Machine-learning estimates, not calculations

Na(110) grown on ThN(110) was studied in surrogate r2SCAN+rVV10, where its work of separation W_sep equals 0.8 J m⁻².